Sc₂Fe₉Bi₂O₂₀ [P2₁] by ML-r2SCAN with spin–orbit coupling -> CB spin splitting 3.1 meV
Tl₅Ag₃(As₂S₆)₂ [C2/c] by ML-r2SCAN with spin–orbit coupling -> CB spin splitting 0.0 meV
Na₂InF₅ [Pnma] by ML-r2SCAN with spin–orbit coupling -> CB spin splitting 0.0 meV
Ba2MgSbN [Cmc21] by ML-r2SCAN with spin–orbit coupling -> CB spin splitting 0.1 meV
Cu₂RhO₂F [P2/m] by ML-r2SCAN with spin–orbit coupling -> CB spin splitting 0.0 meV
Y₆ZnSn₂S₁₄ [P3] by ML-r2SCAN with spin–orbit coupling -> CB spin splitting 0.5 meV
MgB₁₂C₂ [Imma] by ML-r2SCAN with spin–orbit coupling -> CB spin splitting 0.0 meV
C19H16BrVO [P21] by ML-r2SCAN with spin–orbit coupling -> CB spin splitting 0.1 meV
TlCa₂YBr₈ [P2/m] by ML-r2SCAN with spin–orbit coupling -> CB spin splitting 0.0 meV
K₅Rb₅HgB₂₄F₁₀ [P2₁] by ML-r2SCAN with spin–orbit coupling -> CB spin splitting 0.0 meV
La₉InGe₃S₂₁ [P6/mmm] by ML-r2SCAN with spin–orbit coupling -> CB spin splitting 0.0 meV
KLiY2Zn2As4 [P4mm] by ML-r2SCAN with spin–orbit coupling -> CB spin splitting 0.0 meV
natroxalate (NaCO₂) by ML-r2SCAN with spin–orbit coupling -> CB spin splitting 0.0 meV
Fr₂KGa₃F₁₂ [R3̄m] by ML-r2SCAN with spin–orbit coupling -> CB spin splitting 0.0 meV
Cs₂Y₂CeO₆ [C2/m] by ML-r2SCAN with spin–orbit coupling -> CB spin splitting 0.0 meV
C₂H₇F₈PBi [P312] by ML-r2SCAN with spin–orbit coupling -> CB spin splitting 66.7 meV
GeSbS [P222₁] by ML-r2SCAN with spin–orbit coupling -> CB spin splitting 21.2 meV
Be2GeTe3 [Pm] by ML-r2SCAN with spin–orbit coupling -> CB spin splitting 13.9 meV
C₂₂I₂₆Cl₂N₆Pd [P1̄] by ML-r2SCAN with spin–orbit coupling -> CB spin splitting 0.0 meV
Cs₃Sc₂RhO₆ [C2/m] by ML-r2SCAN with spin–orbit coupling -> CB spin splitting 0.0 meV
Li5Y3ZrB2S13 [P3] by ML-r2SCAN with spin–orbit coupling -> CB spin splitting 0.0 meV
NbCoCuO₅ [P2/c] by ML-r2SCAN with spin–orbit coupling -> CB spin splitting 0.0 meV
GdYF6 [P-6] by ML-r2SCAN with spin–orbit coupling -> CB spin splitting 8.1 meV
Sc₂TeO₆ [P2₁/c] by ML-r2SCAN with spin–orbit coupling -> CB spin splitting 0.0 meV
Ta₁₂TeO₃₃ [C2] by ML-r2SCAN with spin–orbit coupling -> CB spin splitting 1.5 meV
Sr₃Cr₂Ni₃Se₄O₈ [Pnn2] by ML-r2SCAN with spin–orbit coupling -> CB spin splitting 0.1 meV
CsWAsO₆ [Ima2] by ML-r2SCAN with spin–orbit coupling -> CB spin splitting 25.7 meV
BaZrTeO₆ [P312] by ML-r2SCAN with spin–orbit coupling -> CB spin splitting 0.0 meV
AcIrF7 [P21] by ML-r2SCAN with spin–orbit coupling -> CB spin splitting 4.3 meV
Ti2ON2 [C2/m] by ML-r2SCAN with spin–orbit coupling -> CB spin splitting 0.0 meV
LaGaWO₆ [R3] by ML-r2SCAN with spin–orbit coupling -> CB spin splitting 17.1 meV
RbKCdH₄ [Cmcm] by ML-r2SCAN with spin–orbit coupling -> CB spin splitting 0.0 meV